Rough figures, taken from calculations and perturbed at random

Lu on Hf's site next to S on O's site in monoclinic HfO2 (P21/c) was studied in approximate HSE06 hybrid DFT (remark: a level of Lu_Hf–S_O may be missing), where its (-/+) charge transition level above the VBM equals 2.5 eV.